Machine-learning estimates, not calculations

## h-BN [P63/mmc], one Lu atom in place of a host B atom and a single Mg atom replacing B on neighbouring sites
estimated HSE06 results
binding energy (positive if they attract) (Fermi level at mid-gap): 0.55 eV

## monoclinic HfO2 [P21/c], one Ni atom in an interstitial position directly beside Si at a site normally held by Hf
ML-predicted HSE06 results
remark: shallow levels aren't counted
thermodynamic charge transition level (0/-1) from the valence band: 4.76 eV

## CdTe, interstitially diffusing Ti with charge 0, zinc-blende
ML-r2SCAN results
energy barrier for diffusion (excluding formation): 0.86 eV

## bixbyite In2O3 [Ia-3], calcium in place of one indium atom next to substitutional phosphorus on the indium sublattice
surrogate HSE06 results
remark: shallow levels aren't counted
thermodynamic +2/+1 level above the valence band: 0.33 eV

## fluorite CaF2, interstitial Co next to a single Li atom replacing Ca
ML-HSE06 results
remark: shallow levels aren't counted
ε(+3/+2) − E_V: 0.26 eV

## beta-Ga2O3, Ge_Ga substitution paired with a Cu atom at an interstitial site
surrogate HSE06 results
remark: shallow levels aren't counted
ε(+2/0) referenced to the valence band edge: 3.64 eV

## wurtzite AlN, single Fe atom replacing Al adjacent to Sn on the Al sublattice
ML-HSE06 results
remark: shallow levels aren't counted
0/-2 level relative to the VBM: 4.9 eV

## cuprite Cu2O, Ga on Cu's site next to Na on Cu's site
ML-HSE06 results
binding energy (positive if they attract) (Fermi level at mid-gap): 0.14 eV